Estimated by a model fitted to DFT

Pm-3m SmRh(111) on R-3c Al2O3(0001) by estimated r2SCAN+rVV10 (remark: this method failed a lab check: work of separation) -> work of separation W_sep 2.88 J/m^2
Zr2InN (0001) [P63/mmc] grown on TiAl (110) [P4/mmm] by estimated r2SCAN+rVV10 -> work of separation W_sep 3.74 J/m^2
NdPt2 (111) [Fd-3m] grown on BaPd (010) [Cmcm] by estimated r2SCAN+rVV10 -> work of separation W_sep 1.81 J/m^2
Ni3B (010) [Pnma] grown on V (110) [Im-3m] by estimated r2SCAN+rVV10 -> work of separation W_sep 5.67 J/m^2
V3Ge (100) [Pm-3n] grown on Ni3Ge (100) [Pm-3m] by estimated r2SCAN+rVV10 -> work of separation W_sep 4.87 J/m^2
Na (110)/TaN-terminated ε-Fe2N-structured Ta2N (11−21) interface by estimated r2SCAN+rVV10 (remark: this method has passed no lab check, and failed one on pairs that react) -> work of separation W_sep 1.2 J/m^2
LaMg2 (111) [Fd-3m] grown on Ag3Sn (100) [Pmmn] by estimated r2SCAN+rVV10 -> work of separation W_sep 1.97 J/m^2
Ru (0001) [P63/mmc] grown on Co2MnGa (110) [Fm-3m] by estimated r2SCAN+rVV10 -> work of separation W_sep 4.93 J/m^2
WSe2 (0001) [P63/mmc] grown on RbGeI3 (110) [Pm-3m] by estimated r2SCAN+rVV10 -> work of separation W_sep 0.16 J/m^2
Fm-3m PbTe(100) on P-421m BaSe3(001) by estimated r2SCAN+rVV10 -> work of separation W_sep 0.34 J/m^2
Pnma SrRuO3(010) on R-3c LaCuO3(01-12) by estimated r2SCAN+rVV10 -> work of separation W_sep 3.46 J/m^2
W5Si3 (100) [I4/mcm] grown on ScNi2 (100) [Fd-3m] by estimated r2SCAN+rVV10 -> work of separation W_sep 3.55 J/m^2
TiN(001) on BN(0001) (layered boron nitride structure) by estimated r2SCAN+rVV10 (remark: this method failed its lab check) -> work of separation W_sep 0.36 J/m^2
I4/mcm Ta2Si(112) on P3121 AlPO4(0001) by estimated r2SCAN+rVV10 (remark: this method failed a lab check: work of separation) -> work of separation W_sep 2.51 J/m^2
TbHg (111) [Pm-3m] grown on Ti3InN (111) [Pm-3m] by estimated r2SCAN+rVV10 -> work of separation W_sep 2.83 J/m^2
I4/mcm CoSn2(110) on P212121 ZnO2H2(001) by estimated r2SCAN+rVV10 (remark: this method failed a lab check: work of separation) -> work of separation W_sep 0.91 J/m^2
Cu3Al (001) [Pmmn] grown on BaO2H2 (001) [P21/c] by estimated r2SCAN+rVV10 (remark: this method failed a lab check: work of separation) -> work of separation W_sep 0.87 J/m^2
LuIr2 (110) [Fd-3m] grown on TiPtGe (110) [F-43m] by estimated r2SCAN+rVV10 (remark: this method failed a lab check: work of separation) -> work of separation W_sep 4.06 J/m^2
Sc3InN (100) [Pm-3m] grown on TaTe4 (110) [P4/mcc] by estimated r2SCAN+rVV10 -> work of separation W_sep 2.15 J/m^2
CuAl2 (101) [I4/mcm] grown on 4H SiC (10-10) by estimated r2SCAN+rVV10 (remark: this method failed a lab check: work of separation) -> work of separation W_sep 2.76 J/m^2
Nb2Se3 (10-1) [P21/m] grown on Sr3SiO (100) [Pnma] by estimated r2SCAN+rVV10 (remark: this method failed a lab check: work of separation) -> work of separation W_sep 1.07 J/m^2
Y2BiO2 (103) [I4/mmm] grown on MgGeO3 (110) [C2/c] by estimated r2SCAN+rVV10 (remark: this method failed a lab check: work of separation) -> work of separation W_sep 1.32 J/m^2
BiCuS2 (001) [Pnma] grown on CaSe (100) [Fm-3m] by estimated r2SCAN+rVV10 -> work of separation W_sep 0.48 J/m^2
Cu2ZnSnS4 (100) [I-4] grown on AlP (100) [F-43m] by estimated r2SCAN+rVV10 -> work of separation W_sep 3.22 J/m^2
Bi2Ir2O7 (110) [Fd-3m] grown on ZnS (110) [F-43m] by estimated r2SCAN+rVV10 (remark: this method failed a lab check: work of separation) -> work of separation W_sep 0.94 J/m^2
LaRh2 (111) [Fd-3m] grown on ScSe (100) [Fm-3m] by estimated r2SCAN+rVV10 -> work of separation W_sep 1.54 J/m^2
Cs2PbCl6 (100) [Fm-3m] grown on CaO2 (001) [I4/mmm] by estimated r2SCAN+rVV10 -> work of separation W_sep 0.2 J/m^2
Ba2MgWO6 (111) [Fm-3m] grown on MoS2 (0001) [P63/mmc] by estimated r2SCAN+rVV10 -> work of separation W_sep 0.53 J/m^2
PdCoO2 (0001) [R-3m] grown on PbF2 (111) [Fm-3m] by estimated r2SCAN+rVV10 (remark: this method failed a lab check: work of separation) -> work of separation W_sep 1.32 J/m^2
CoAl2O4 (100) [Fd-3m] grown on KF (100) [Fm-3m] by estimated r2SCAN+rVV10 -> work of separation W_sep 0.97 J/m^2
ScGe2 (021) [Cmcm] grown on InGaP2 (100) [P-4m2] [zincblende (110)] by estimated r2SCAN+rVV10 (remark: this method failed a lab check: work of separation) -> work of separation W_sep 1.47 J/m^2
Zn (0001)/B-terminated aluminium diboride-structured MgB2 (10−14) interface by estimated r2SCAN+rVV10 (remark: this method has passed no lab check, and failed one on pairs that react) -> work of separation W_sep 1.42 J/m^2